# Surrogate-model predictions for possibly hypothetical materials

Calculations on Pt(111) on Zr-ended Zr2SnC(0001) (211 MAX structure) with ML-r2SCAN+rVV10 yield an equilibrium interfacial distance d0 of 2.28 Å.
With ML-r2SCAN+rVV10, we obtain for a TiAl (101)/bixbyite-type In2O3 (110) stack an equilibrium interfacial distance d0 of 1.17 Å.
With ML-r2SCAN+rVV10, we obtain for an Al3Sc (111)/polar orthorhombic hafnia-type ZrO2 (100) stack an equilibrium interfacial distance d0 of 1.48 Å.
Calculations on an AgMg (110)/La2SiO5 (−101) stack with ML-r2SCAN+rVV10 yield an equilibrium interfacial distance d0 of 2.00 Å.
With ML-r2SCAN+rVV10, we obtain for a Na (110)/K-terminated KMgF3 (001) stack an equilibrium interfacial distance d0 of 2.81 Å.
With ML-r2SCAN+rVV10, we obtain for a Pb (111)/LaOCl (001) stack an equilibrium interfacial distance d0 of 3.47 Å.
With ML-r2SCAN+rVV10, we obtain for Sr(001) on LaGaO3(120) (orthorhombic perovskite structure) an equilibrium interfacial distance d0 of 1.27 Å.
With ML-r2SCAN+rVV10, we obtain for a Nb (110)/β-gallia-type Ga2O3 (010) stack an equilibrium interfacial distance d0 of 1.38 Å.
With ML-r2SCAN+rVV10, we obtain for a NiAl (110)/MgF2 (110) stack an equilibrium interfacial distance d0 of 2.12 Å.
Calculations on Ru(0001) on Mo2C(110) (ζ-Fe2N structure) with ML-r2SCAN+rVV10 yield an equilibrium interfacial distance d0 of 1.80 Å.
Calculations on a Mg (0001)/BaO (001) stack with ML-r2SCAN+rVV10 yield an equilibrium interfacial distance d0 of 2.74 Å.
With ML-r2SCAN+rVV10, we obtain for a Mg (0001)/B-terminated AlB2 (0001) stack an equilibrium interfacial distance d0 of 1.85 Å.
With ML-r2SCAN+rVV10, we obtain for AgMg(110) on TaN-ended Ta2N(10−11) (ε-Fe2N structure) an equilibrium interfacial distance d0 of 2.02 Å.
With ML-r2SCAN+rVV10, we obtain for an Al3Sc (111)/YPO4 (100) stack an equilibrium interfacial distance d0 of 2.02 Å.
With ML-r2SCAN+rVV10, we obtain for Co(0001) on VB(101) (CrB structure) an equilibrium interfacial distance d0 of 1.54 Å.
With ML-r2SCAN+rVV10, we obtain for a W (110)/LaAlO3 (10−10) stack an equilibrium interfacial distance d0 of 1.60 Å.
Calculations on a Pt3Sn (111)/VSi2 (11−21) stack with ML-r2SCAN+rVV10 yield an equilibrium interfacial distance d0 of 1.91 Å.
With ML-r2SCAN+rVV10, we obtain for Zr(0001) on N-ended TaN(11−21) (ε-TaN structure) an equilibrium interfacial distance d0 of 1.10 Å.
Calculations on a W (110)/LaScO3 (001) stack with ML-r2SCAN+rVV10 yield an equilibrium interfacial distance d0 of 1.60 Å.
Calculations on RuAl(110) on TaN-ended TaN(11−21) (ε-TaN structure) with ML-r2SCAN+rVV10 yield an equilibrium interfacial distance d0 of 2.03 Å.
Calculations on a Pb (111)/brookite-type TiO2 (001) stack with ML-r2SCAN+rVV10 yield an equilibrium interfacial distance d0 of 2.48 Å.
Calculations on Al3Sc(111) on TiO2-ended SrTiO3(001) (cubic perovskite structure) with ML-r2SCAN+rVV10 yield an equilibrium interfacial distance d0 of 1.78 Å.
With ML-r2SCAN+rVV10, we obtain for a RuAl (110)/Si-terminated RuSi (111) stack an equilibrium interfacial distance d0 of 1.81 Å.
Calculations on CuAu(101) on C(110) (diamond structure) with ML-r2SCAN+rVV10 yield an equilibrium interfacial distance d0 of 1.91 Å.
Calculations on a Re (0001)/NiSi2 (111) stack with ML-r2SCAN+rVV10 yield an equilibrium interfacial distance d0 of 1.95 Å.
With ML-r2SCAN+rVV10, we obtain for Ta(110) on Si-ended La2SiO5(010) (X1 oxyorthosilicate structure) an equilibrium interfacial distance d0 of 1.69 Å.
Calculations on a Rh (111)/IrSi (011) stack with ML-r2SCAN+rVV10 yield an equilibrium interfacial distance d0 of 1.76 Å.
Calculations on a CuAu (101)/LaB6 (111) stack with ML-r2SCAN+rVV10 yield an equilibrium interfacial distance d0 of 1.86 Å.
Calculations on an Ag (001)/NaF (001) stack with ML-r2SCAN+rVV10 yield an equilibrium interfacial distance d0 of 2.88 Å.
With ML-r2SCAN+rVV10, we obtain for Ce(111) on CaWO4(112) (scheelite structure) an equilibrium interfacial distance d0 of 1.32 Å.
Calculations on a CuPd (110)/ScN (001) stack with ML-r2SCAN+rVV10 yield an equilibrium interfacial distance d0 of 2.27 Å.
Calculations on a Ru (0001)/LaScO3 (001) stack with ML-r2SCAN+rVV10 yield an equilibrium interfacial distance d0 of 1.73 Å.